{"compound": "KYSeS", "space_group": "R3m, rhombohedral", "method": "ML-r²SCAN+rVV10", "estimated band gap [eV]": 2.4}
{"compound": "La2Cu4ZnAl3", "space_group": "P-4m2, tetragonal", "method": "ML-r2SCAN", "estimated band gap [eV]": 0.0}
{"compound": "ScAu8", "space_group": "I4/mmm", "method": "ML-r2SCAN", "estimated band gap [eV]": 0.0}
{"compound": "GaRu2", "space_group": "Cm, monoclinic", "method": "ML-r2SCAN", "estimated band gap [eV]": 0.0}
{"compound": "Ta2Co3Rh", "space_group": "P63/mmc, hexagonal", "method": "ML-r2SCAN", "estimated band gap [eV]": 0.0}
{"compound": "LaPr2AlN4", "space_group": "Ima2, orthorhombic", "method": "ML-r²SCAN+rVV10", "remark": "4f levels left out", "estimated band gap [eV]": 1.0}
{"compound": "Mn3In4Sn8Bi12", "space_group": "C2/m", "method": "ML-r2SCAN", "estimated band gap [eV]": 0.0}
{"compound": "SrCa18Sc6As2O33", "space_group": "P42/mnm, tetragonal", "method": "ML-r2SCAN", "estimated band gap [eV]": 3.2}